ML estimates for real and hypothetical materials (not simulated directly)

Calculations on R-3m Sr3P2O8(01-12) on F-43m InP(100) with ML-r2SCAN+rVV10 with HSE06 band edges yield a valence band offset Ev(Sr₃P₂O₈) − Ev(InP) of -3.2 eV.

Calculations on P4/nmm AgLaOS(001) on I-43m Li3NbO4(100) with ML-r2SCAN+rVV10 with HSE06 band edges yield a valence band offset Ev(AgLaOS) − Ev(Li₃NbO₄) of 2.9 eV.

With ML-r2SCAN+rVV10 with HSE06 band edges, we obtain for the sodium sulfide (111)/tantalum(V) nitride (001) heterointerface a valence band offset Ev(Na₂S) − Ev(Ta₃N₅) of -1.1 eV.

With ML-r2SCAN+rVV10 with HSE06 band edges, we obtain for the zinc indium selenide (100)/silver indium oxide (011̄2) heterointerface a valence band offset Ev(ZnIn₂Se₄) − Ev(AgInO₂) of -0.2 eV.

With ML-r2SCAN+rVV10 with HSE06 band edges, we obtain for the barium zinc fluoride (010)/BaZrN₂(001) heterointerface a valence band offset Ev(BaZnF₄) − Ev(BaZrN₂) of -5.6 eV.

With ML-r2SCAN+rVV10 with HSE06 band edges, we obtain for the aluminum fluoride (011̄2)/trigonal lanthanum oxide (0001) heterointerface, lattice match 4 a valence band offset Ev(AlF₃) − Ev(La₂O₃) of -5.0 eV.

With ML-r2SCAN+rVV10 with HSE06 band edges, we obtain for Fm-3m CeO2(111) on P63mc BeO(11-20) a valence band offset Ev(CeO₂) − Ev(BeO) of 0.1 eV.

Calculations on the gallium arsenide (100)/zinc diselenide (100) heterointerface with ML-r2SCAN+rVV10 with HSE06 band edges yield a valence band offset Ev(GaAs) − Ev(ZnSe₂) of 0.0 eV.

Calculations on the Na₄OI₂(001)/tungsten disulfide (0001) heterointerface with ML-r2SCAN+rVV10 with HSE06 band edges yield a valence band offset Ev(Na₄OI₂) − Ev(WS₂) of -0.1 eV.

With ML-r2SCAN+rVV10 with HSE06 band edges, we obtain for the magnesium oxide (100)/copper gallium diselenide (101) heterointerface a valence band offset Ev(MgO) − Ev(CuGaSe₂) of -1.6 eV.

With ML-r2SCAN+rVV10 with HSE06 band edges, we obtain for the hexagonal molybdenum ditelluride (0001)/manganese telluride (0001) heterointerface a valence band offset Ev(MoTe₂) − Ev(MnTe) of 0.3 eV.

With ML-r2SCAN+rVV10 with HSE06 band edges, we obtain for F-43m CuBr(110) on F-43m AlAs(110) a valence band offset Ev(CuBr) − Ev(AlAs) of -0.4 eV.

With ML-r2SCAN+rVV10 with HSE06 band edges, we obtain for the ε-GaSe(0001)/germanium(111) heterointerface, lattice match 4 a valence band offset Ev(GaSe) − Ev(Ge) of -0.9 eV.

Calculations on Fm-3m CaO(100) on Fddd RuAl2(101) with ML-r2SCAN+rVV10 with HSE06 band edges yield a valence band offset Ev(CaO) − Ev(RuAl₂) of -3.7 eV.

Calculations on the gallium phosphide (110)/barium stannate (110) heterointerface, lattice match 2 with ML-r2SCAN+rVV10 with HSE06 band edges yield a valence band offset Ev(GaP) − Ev(BaSnO₃) of 2.7 eV.

Calculations on the sodium fluoride (100)/lutetium titanate (100) heterointerface with ML-r2SCAN+rVV10 with HSE06 band edges yield a valence band offset Ev(NaF) − Ev(Lu₂Ti₂O₇) of -2.7 eV.

With ML-r2SCAN+rVV10 with HSE06 band edges, we obtain for the potassium cuprate(III) (010)/CuBS₂(110) heterointerface a valence band offset Ev(KCuO₂) − Ev(CuBS₂) of 0.9 eV.

With ML-r2SCAN+rVV10 with HSE06 band edges, we obtain for the cubic cadmium sulfide (110)/beryllium telluride (111)A heterointerface, lattice match 2 a valence band offset Ev(CdS) − Ev(BeTe) of -1.3 eV.

Calculations on the gallium fluoride (011̄2)/lanthanum stannate (100) heterointerface with ML-r2SCAN+rVV10 with HSE06 band edges yield a valence band offset Ev(GaF₃) − Ev(La₂Sn₂O₇) of -3.8 eV.

With ML-r2SCAN+rVV10 with HSE06 band edges, we obtain for Fm-3m ScN(100) on Pm-3m BaSnO3(100) a valence band offset Ev(ScN) − Ev(BaSnO₃) of 2.3 eV.

With ML-r2SCAN+rVV10 with HSE06 band edges, we obtain for the germanium selenide (100)/strontium hexafluorogermanate (101̄0) [R3̄m] heterointerface a valence band offset Ev(GeSe) − Ev(SrGeF₆) of 5.9 eV.

Calculations on P63/mmc AgCoO2(0001) on P-3m1 CaMg2Sb2(0001) with ML-r2SCAN+rVV10 with HSE06 band edges yield a valence band offset Ev(AgCoO₂) − Ev(CaMg₂Sb₂) of -1.1 eV.

With ML-r2SCAN+rVV10 with HSE06 band edges, we obtain for the lanthanum scandate (100)/zinc fluoride (100) heterointerface a valence band offset Ev(LaScO₃) − Ev(ZnF₂) of 1.9 eV.

Calculations on P-3m1 Sm2O2S(01-11) on Pnma YScO3(110) with ML-r2SCAN+rVV10 with HSE06 band edges (remark: 4f levels left out) yield a valence band offset Ev(Sm₂O₂S) − Ev(YScO₃) of 0.9 eV.